Crystal; Symmetry; Functional; Frequency of the highest longitudinal optical (LO) mode at the Γ point [cm^-1]
KMn4NbNiMoO14; Imm2; ML-DFT-r2SCAN; 889